| Crystal | Space group | Theory | Valence-band hole effective mass [m0] |
|---|---|---|---|
| FrSrYB2O6 | P2_1/m, no. 11 | ML-DFT (r2SCAN) | 2.65 |
| manganese orthogermanate | P4_322, no. 95 | ML-r²SCAN+U | 4.8 |
| CdBe2S3 | Fdd2 | ML-r²SCAN+rVV10 | 0.94 |
| lithium orthotitanate | I4/m, no. 87 | ML-DFT (r2SCAN) | 4.1 |